1. In<sub>2</sub>BSb<sub>3</sub> [I-4m2, #119], single B ↔ In site swap, charge: 0: ML-r2SCAN+rVV10 energy to exchange two nearby atoms 1.73 eV
2. Ba3InPu2O9 [C2/c], Ba and In on each other's sites, charge: 0: ML-r2SCAN energy to exchange two nearby atoms 2.79 eV
3. Ba<sub>2</sub>SrLaAu<sub>2</sub> [P1, #1], single Ba ↔ Au site swap, charge: 0: ML-r2SCAN energy to exchange two nearby atoms 1.76 eV
4. SrAlIn [P-6m2], Al and In on each other's sites, charge: 0: ML-r2SCAN energy to exchange two nearby atoms 0.10 eV
5. Ba4AlVO8 [Pc], O and V on each other's sites, charge: 0: ML-r2SCAN energy to exchange two nearby atoms 7.55 eV
6. ordered GeTe<sub>0.25</sub>S<sub>0.75</sub> [P-1, #2], single S ↔ Te site swap, charge: 0: ML-r2SCAN+rVV10 energy to exchange two nearby atoms -0.13 eV
7. Co<sub>2</sub>RuZr<sub>3</sub> [P4/mmm, #123], single Co ↔ Ru site swap, charge: 0: ML-r2SCAN energy to exchange two nearby atoms 0.02 eV
8. MnCo<sub>4</sub>Sn<sub>6</sub> [Cm, #8], single Co ↔ Sn site swap, charge: 0: ML-r2SCAN energy to exchange two nearby atoms 1.85 eV
9. SrAgTeF [P4/nmm], Ag and Sr on each other's sites, charge: 0: ML-r2SCAN energy to exchange two nearby atoms 3.37 eV
10. Be<sub>26</sub>GeS<sub>27</sub> [F-43m, #216], single Ge ↔ Be site swap, charge: 0: ML-r2SCAN energy to exchange two nearby atoms 0.79 eV
11. protoenstatite (magnesium metasilicate), single Mg ↔ Si site swap, charge: 0: ML-r2SCAN energy to exchange two nearby atoms 3.26 eV
12. C<sub>13</sub>H<sub>11</sub>N<sub>3</sub>O [P-1, #2], single N ↔ H site swap, charge: 0: ML-r2SCAN energy to exchange two nearby atoms 0.38 eV
13. YNiRhIn [F-43m, #216], single Y ↔ Rh site swap, charge: 0: ML-r2SCAN energy to exchange two nearby atoms 2.43 eV
14. LiSc<sub>2</sub>Te<sub>4</sub> [R-3m, #166], single Li ↔ Te site swap, charge: 0: ML-r2SCAN energy to exchange two nearby atoms 1.66 eV
15. C7H7IO2 [P21], C and I on each other's sites, charge: 0: ML-r2SCAN energy to exchange two nearby atoms 3.44 eV
16. Hf<sub>3</sub>Ge<sub>2</sub>P [Immm, #71], single P ↔ Ge site swap, charge: 0: ML-r2SCAN+rVV10 energy to exchange two nearby atoms 0.10 eV